Rough figures, taken from calculations and perturbed at random

Q: What does approximate HSE06 give for the C_B-V_N pair in cubic BN (remark: C_B–v_N(-2) can rearrange into a lower defect; the host may rearrange around C_B–v_N(-2); C_B–v_N can rearrange into a lower defect)?
A: The transition level above valence band (0/-2) is 4.6 eV.

Q: What does approximate HSE06 give for Si on As's site next to a vacancy of As in zinc-blende GaAs?
A: The +2/0 thermodynamic level (from VBM) is 0.21 eV.

Task: estimate the approximate HSE06 result for S occupying one C site immediately neighbouring P substituting for Si in 4H-SiC in P63mc.
Answer: +2/+1 thermodynamic level (from VBM) 1.46 eV

Q: What does approximate HSE06 give for Ca on the Zr sublattice immediately neighbouring Si on the Zr sublattice in monoclinic ZrO2 in P21/c (remark: the host may rearrange around Ca_Zr–Si_Zr(0))?
A: The E(0/-2) − E_VBM is 1.72 eV.

Task: estimate the approximate HSE06 result for the 1NN complex of Ti substituting for Hf with N on the O sublattice in HfZrO4 in Pc (an ordered alloy).
Answer: +3/+1 level relative to the VBM 1.67 eV

Task: estimate the approximate HSE06 result for substitutional magnesium on the titanium sublattice beside substitutional gallium on the titanium sublattice in rutile TiO2 (remark: sensitive to the host's soft mode; Ga_Ti–Mg_Ti(0) may not be converged).
Answer: 0/-3 level relative to the VBM 0.23 eV

Task: estimate the approximate HSE06 result for substitutional Mg on the Zn sublattice paired with an O atom at an interstitial site in InGaZnO4 in P2/m (an ordered alloy).
Answer: (+2/+1) level measured from the valence band maximum 0.91 eV

Task: estimate the approximate HSE06 result for substitutional Zr on the Hf site next to one Sc atom in place of a host Hf atom in polar orthorhombic HfO2.
Answer: +1/0 charge-state transition energy above the VBM 0.6 eV

Q: What does approximate HSE06 give for a single Hf atom replacing Si in the first coordination shell of a vacancy left by a missing N atom in beta-Si3N4 in P63/m?
A: The transition level above valence band (+1/0) is 1.85 eV.

Task: estimate the approximate HSE06 result for the In_Ga-H_i complex in wurtzite GaN.
Answer: (+1/-1) level measured from the valence band maximum 2.73 eV

Q: What does approximate HSE06 give for sulfur in place of one silicon atom paired with a carbon interstitial in Si-I (remark: S_Si–C_i(0) can rearrange into a lower defect; S_Si–C_i(0) has rearranged away from the named sites; S_Si–C_i can rearrange into a lower defect)?
A: The ε(+1/0) − E_V is 0.09 eV.

Q: What does approximate HSE06 give for a complex of substitutional As on the C sublattice and substitutional Sn on the C sublattice in cubic diamond (C) (remark: As_C–Sn_C(+1) may not be converged; As_C–Sn_C(0) may not be converged)?
A: The transition level above valence band (+1/0) is 4 eV.

Q: What does approximate HSE06 give for Y at a site normally held by Al immediately neighbouring C on the N sublattice in wurtzite AlN (remark: C_N–Y_Al(+4) may not be converged)?
A: The thermodynamic +4/+3 level above the valence band is 0.17 eV.

Task: estimate the approximate HSE06 result for substitutional C on the Al sublattice in α-Al2O3.
Answer: transition level above valence band (0/-1) 5.11 eV

Task: estimate the approximate HSE06 result for the 1NN complex of the B_Si substitutional defect with B substituting for Si in orthorhombic Si2N2O (remark: the host may rearrange around B_Si–B_Si(+1); the host may rearrange around B_Si–B_Si(0)).
Answer: transition level above valence band (+1/0) 1.06 eV

Task: estimate the approximate HSE06 result for the Si_In-O_i complex in c-In2O3.
Answer: position of the +2/+1 level above the VBM 0.21 eV

Q: What does approximate HSE06 give for Hf on Ga's site next to S on O's site in β-Ga2O3 (remark: Hf_Ga–S_O(+5) may not be converged; the host may rearrange around Hf_Ga–S_O(+5))?
A: The +5/+3 thermodynamic level (from VBM) is 1.07 eV.

Q: What does approximate HSE06 give for a nearest-neighbor pair of gallium in place of one germanium atom and aluminum at a germanium site in rutile GeO2 in P42/mnm (remark: the host may rearrange around Al_Ge–Ga_Ge(+1))?
A: The +1/0 charge-state transition energy above the VBM is 0.21 eV.

Task: estimate the approximate HSE06 result for the nearest-neighbour pair of a vacancy left by a missing Se atom and a vacancy on the Se sublattice in zinc-blende ZnSe.
Answer: ε(+2/0) − E_V 1.53 eV

Task: estimate the approximate HSE06 result for La on the Zr site beside an Al_Si substitution in ZrSiO4 in I41/amd (remark: the host may rearrange around Al_Si–La_Zr(+1)).
Answer: E(+1/-1) − E_VBM 0.92 eV

Q: What does approximate HSE06 give for a vacancy on the Y site in cubic Y2O3 (remark: the host may rearrange around v_Y(+2); the host may rearrange around v_Y(+1); a lower state of v_Y(+2) may be missing)?
A: The +2/+1 thermodynamic level (from VBM) is 1.36 eV.

Q: What does approximate HSE06 give for an Ag_Zn substitution next to substitutional Li on the Zn sublattice in wurtzite ZnO?
A: The 0/-1 thermodynamic level (from VBM) is 0.63 eV.

Task: estimate the approximate HSE06 result for a nearest-neighbor pair of Zn at a Cu site and substitutional Cl on the O sublattice in Cu2O in Pn-3m.
Answer: transition level for +1/0 relative to the VBM -0.07 eV

Q: What does approximate HSE06 give for substitutional N on the S sublattice in 2H-MoS2 in P63/mmc?
A: The transition level above valence band (0/-1) is 0.26 eV.